| formula | space group | system | functional | remark | result |
|---|---|---|---|---|---|
| tetragonal CaSrCl4F16 | P422 | - | ML-r²SCAN+rVV10 | - | electron band mass 3.3 m0 |
| orthorhombic calcium beryllium titanium oxide (CaBeTi2O6) | Pmc2_1 | - | ML-r²SCAN | - | direction-averaged coefficient of linear thermal expansion (CLTE) at 300 K 8.3 ×10⁻⁶ K⁻¹ |
| monolayer Bi2Te3 on Ta(110) | - | - | ML-r²SCAN+rVV10 | - | unrelaxed interfacial cleavage energy 3.82 J m⁻² |
| orthorhombic PdBi2Zr6Sr17O31 | C222 | - | ML-r²SCAN | - | hole eff. mass 1.47 m0 |
| triclinic GaSeO3Cl2F | P1 | - | ML-HSE | - | estimated band gap 5.02 eV |
| rhombohedral Ba2OCN2 | R-3m | oxygen vacancy (V_{O}) | ML-HSE | further charges may be stable | donor level (+1/0) above Ev 3.28 eV |
| orthorhombic Al2MgY6Te4Se9 | Pmn2_1 | carriers: electrons | ML-HSE06 with spin-orbit coupling where it matters, over all directions | - | electron band mass 0.71 m0 |
| AuGeAs | C2 | O on As's site, in the growth that favours it most | ML-r²SCAN with HSE06 band edges | further charges may be stable | midgap formation energy 2.08 eV |